Task: estimate the ML-r²SCAN result for SiMgAlTiOx glass (Si:Mg:Al:Ti = 47:38:10:5) (remark: a learned potential made the glass).
Answer: energy of formation (E_form) -2.95 eV per atom

Task: estimate the ML-r²SCAN+D3 result for As–Sb–Se–S glass (30 at.% As, 7 at.% Sb, 39 at.% Se and 24 at.% S) (remark: a learned potential made the glass).
Answer: energy of formation (E_form) -0.05 eV per atom

Q: What does ML-r²SCAN give for amorphous Sb45Al39Sc16 oxynitride with 10% N (remark: a learned potential made the glass)?
A: The energy of formation (E_form) is -2.37 eV per atom.

Q: What does ML-r²SCAN give for amorphous Si78Al13Ta9 oxynitride with 18% N (remark: a learned potential made the glass)?
A: The energy of formation (E_form) is -2.52 eV per atom.

Q: What does ML-r²SCAN give for amorphous Sc50Al22Ta17Si11 oxide (remark: a learned potential made the glass)?
A: The energy of formation (E_form) is -3.30 eV per atom.

Task: estimate the ML-r²SCAN result for Si-Sc-Ta-O-N glass (cation ratio Si:Sc:Ta = 67:26:7, N/(N+O) = 0.29) (remark: a learned potential made the glass).
Answer: energy of formation (E_form) -2.49 eV per atom

Q: What does ML-r²SCAN+D3 give for Si–As–Te–Se glass (10 at.% Si, 27 at.% As, 24 at.% Te and 39 at.% Se) (remark: a learned potential made the glass)?
A: The energy of formation (E_form) is -0.06 eV per atom.

Task: estimate the ML-r²SCAN+D3 result for Ge–As–Sb–Te–Se glass (10 at.% Ge, 18 at.% As, 17 at.% Sb, 44 at.% Te and 11 at.% Se) (remark: a learned potential made the glass).
Answer: energy of formation (E_form) 0.03 eV per atom

Q: What does ML-r²SCAN give for Si-Y-O-N glass (cation ratio Si:Y = 80:20, N/(N+O) = 0.05) (remark: a learned potential made the glass)?
A: The energy of formation (E_form) is -2.96 eV per atom.

Task: estimate the ML-r²SCAN+D3 result for Ge–Sb–Se–S glass (31 at.% Ge, 15 at.% Sb, 21 at.% Se and 33 at.% S) (remark: a learned potential made the glass).
Answer: energy of formation (E_form) -0.16 eV per atom

Q: What does ML-r²SCAN give for Si-Al-Y-Ti-O-N glass (cation ratio Si:Al:Y:Ti = 59:23:15:3, N/(N+O) = 0.36) (remark: a learned potential made the glass)?
A: The energy of formation (E_form) is -2.38 eV per atom.

Q: What does ML-r²SCAN+D3 give for Ge–Te–Se glass (24 at.% Ge, 24 at.% Te and 52 at.% Se) (remark: a learned potential made the glass)?
A: The energy of formation (E_form) is -0.09 eV per atom.

Task: estimate the ML-r²SCAN+D3 result for amorphous Ge22Te78 (remark: a learned potential made the glass).
Answer: energy of formation (E_form) 0.08 eV per atom

Q: What does ML-r²SCAN give for SiMgAlOx glass (Si:Mg:Al = 69:23:8) (remark: a learned potential made the glass)?
A: The energy of formation (E_form) is -2.93 eV per atom.

Task: estimate the ML-r²SCAN+D3 result for Ge–Sb–S glass (16 at.% Ge, 21 at.% Sb and 63 at.% S) (remark: a learned potential made the glass).
Answer: energy of formation (E_form) -0.25 eV per atom

Q: What does ML-r²SCAN+D3 give for amorphous Ge27Si22Te39Se12 (remark: a learned potential made the glass)?
A: The energy of formation (E_form) is 0.02 eV per atom.

Q: What does ML-r²SCAN give for amorphous Si82Sr9Ta9 oxynitride with 10% N (remark: a learned potential made the glass)?
A: The energy of formation (E_form) is -2.73 eV per atom.

Q: What does ML-r²SCAN give for Si-Sc-Ta-Y-O-N glass (cation ratio Si:Sc:Ta:Y = 48:28:15:9, N/(N+O) = 0.22) (remark: a learned potential made the glass)?
A: The energy of formation (E_form) is -2.75 eV per atom.

Task: estimate the ML-r²SCAN result for silicon strontium oxide glass (Sr/(Si+Sr) = 0.06) (remark: a learned potential made the glass).
Answer: energy of formation (E_form) -2.94 eV per atom

Q: What does ML-r²SCAN+D3 give for Ge–As–Te–Se glass (8 at.% Ge, 33 at.% As, 21 at.% Te and 38 at.% Se) (remark: a learned potential made the glass)?
A: The energy of formation (E_form) is 0.00 eV per atom.

Task: estimate the ML-r²SCAN result for amorphous Si56Sr38Al6 oxide (remark: a learned potential made the glass).
Answer: energy of formation (E_form) -3.12 eV per atom

Task: estimate the ML-r²SCAN result for AlLaYSiOx glass (Al:La:Y:Si = 75:13:7:5) (remark: a learned potential made the glass).
Answer: energy of formation (E_form) -3.26 eV per atom

Q: What does ML-r²SCAN give for amorphous Sb64Mg36 oxide (remark: a learned potential made the glass)?
A: The energy of formation (E_form) is -2.18 eV per atom.

Task: estimate the ML-r²SCAN result for AlSiYOx glass (Al:Si:Y = 74:14:12) (remark: a learned potential made the glass).
Answer: energy of formation (E_form) -3.18 eV per atom

Task: estimate the ML-r²SCAN+D3 result for Si–As–Se glass (7 at.% Si, 25 at.% As and 68 at.% Se) (remark: a learned potential made the glass).
Answer: energy of formation (E_form) -0.09 eV per atom

Q: What does ML-r²SCAN+D3 give for Sb–Te glass (35 at.% Sb and 65 at.% Te) (remark: a learned potential made the glass)?
A: The energy of formation (E_form) is 0.00 eV per atom.

Q: What does ML-r²SCAN+D3 give for Ge–Si–As–Te glass (30 at.% Ge, 15 at.% Si, 14 at.% As and 41 at.% Te) (remark: a learned potential made the glass)?
A: The energy of formation (E_form) is 0.08 eV per atom.

Task: estimate the ML-r²SCAN+D3 result for Si–Sb–Te–Se glass (14 at.% Si, 10 at.% Sb, 6 at.% Te and 70 at.% Se) (remark: a learned potential made the glass).
Answer: energy of formation (E_form) -0.17 eV per atom

Q: What does ML-r²SCAN give for silicon titanium oxide glass (Si₀.₈₂Ti₀.₁₈O₂) (remark: a learned potential made the glass)?
A: The energy of formation (E_form) is -2.94 eV per atom.

Task: estimate the ML-r²SCAN result for Si-La-O-N glass (cation ratio Si:La = 83:17, N/(N+O) = 0.09) (remark: a learned potential made the glass).
Answer: energy of formation (E_form) -2.85 eV per atom

Q: What does ML-r²SCAN give for silicon lanthanum strontium oxide glass (La/(Si+La+Sr) = 0.1, Sr/(Si+La+Sr) = 0.08) (remark: a learned potential made the glass)?
A: The energy of formation (E_form) is -3.04 eV per atom.

Task: estimate the ML-r²SCAN result for SiAlScOx glass (Si:Al:Sc = 48:42:10) (remark: a learned potential made the glass).
Answer: energy of formation (E_form) -3.06 eV per atom